Output of a DFT surrogate

NSc [R3m], (11-26) face by ML-r2SCAN+D4 => surface energy 2.09 J/m2
NdScO3(101)/Ba3P4(110) heterojunction by ML-r2SCAN+rVV10 with HSE06 band edges (remark: 4f levels left out) => valence offset (film less substrate) -2.93 eV
Al2OSe2 [C2/m] by ML-r2SCAN+rVV10 => formation energy -1.71 eV/atom
Fd-3m Si(110) on P-421m BaS3(100) by ML-r2SCAN+rVV10 (remark: this method failed a lab check) => work of separation 1.64 J/m²
K2SbTe4Y [P2/m], (100) face by ML-r2SCAN+rVV10 => ionization energy 3.90 eV
Ca5STe4 [I-4] by ML-r2SCAN => electronic permittivity by r2SCAN 4.02
CaF12Ge2Mg [P-1] by ML-r2SCAN => hole mass 20.6 m_e
AuCU [Cmcm] by ML-r2SCAN => bulk modulus 134 GPa